About these data: all values are estimated by a machine-learned model of the named method and are neither calculated nor measured. Some random noise has been added.

The value we adopt for the ML-HSE06 binding energy (positive if they attract) (between neutral defects) of the cobalt-zinc pair (Co_{Si}–Zn_{i}) in zinc-blende Si0.5Ge0.5 (#216, an ordered alloy) is about 2.69 eV.
For the dopant segregation energy (best interface site relative to the semiconductor interior, negative if the interface is preferred) for one Ru atom in an interstitial position at the junction of Zn and Si(110) (remark: an idealized interface), the ML-r2SCAN value is -1.59 eV.
In this work, the best-site segregation energy for an interstitial Ag atom at the YSb/Ge(100) interface (remark: an idealized interface) at the ML-r2SCAN level is -1.93 eV.
Checked the ML-r2SCAN segregation energy per dopant atom for a single B interstitial at the buried interface of La-covered SiGe(110) (remark: an idealized interface) and got -4.0 eV.
Checked the ML-r2SCAN segregation energy (energy change on moving the dopant from inside the semiconductor to its most stable interface site) for the Nb interstitial placed at the amorphous SixGe1−xO2 (x = 0.7)-on-Si(100) interface (remark: an idealized interface; a learned potential made the glass) and got -3.9 eV.
ML-HSE06 predicts the binding energy (positive if they attract) (between neutral defects) for Mo on Ge's site next to O on Ge's site in diamond-cubic Ge (Fd-3m) to be about 2.2 eV.
